Surrogate-model predictions

compound  functional  remark  work of separation [J/m²]
Pa-3 MgTe2(100)/P-31m CdAs2O6(10-10)  ML-estimated r2SCAN+rVV10  -  1.01
Fm-3m NaBr(100)/P4/nmm TmOI(001)  ML-estimated r2SCAN+rVV10  -  0.17
P-4m2 AlGaAs2(112) [zincblende (110)]/P6_3mc GaN(11-20)  ML-estimated r2SCAN+rVV10  -  1.34
P6_422 TaSi2(10-10)/Cmc2_1 ZrGeTe4(010)  ML-estimated r2SCAN+rVV10  this method failed a lab check: work of separation  1.16
Pm-3n Mo3Ge(110) on P63/mmc La(0001)  ML-estimated r2SCAN+rVV10  -  3.29
P-6m2 WC(10-10)/Pnma PtSi(011)  ML-estimated r2SCAN+rVV10  -  2.61
P6/mmm NdGa2(10-11)/R-3m CsICl2(01-12)  ML-estimated r2SCAN+rVV10  this method failed a lab check: work of separation  1.54
Fddd Ag2SeO4(011)/Fm-3m LiI(110)  ML-estimated r2SCAN+rVV10  -  0.94
Fd-3m LaPt2(100)/P6_3/mmc Mg(0001)  ML-estimated r2SCAN+rVV10  -  2.27
Fd-3m YPt2(100)/I4/mmm SrGa4(112)  ML-estimated r2SCAN+rVV10  -  2.33
P6_3/mmc Pm(0001)/P4/nmm LaOF(101)  ML-estimated r2SCAN+rVV10  this method failed a lab check: work of separation  1.17
Fd-3m C(100)/Fm-3m RbI(100)  ML-estimated r2SCAN+rVV10  -  0.34
P6_3/mmc K3P(10-10)/I4_1/amd TiO2(101)  ML-estimated r2SCAN+rVV10  -  0.71
P4_2/mnm IrO2(100)/Pmmn TaNi3(010)  ML-estimated r2SCAN+rVV10  -  4.51
P6_3/mmc Tb(0001)/R-3 ScCl3(0001)  ML-estimated r2SCAN+rVV10  this method failed a lab check: work of separation  0.89
P-3m1 HfSe2(0001) on I-42d CuInS2(101)  ML-estimated r2SCAN+rVV10  -  0.21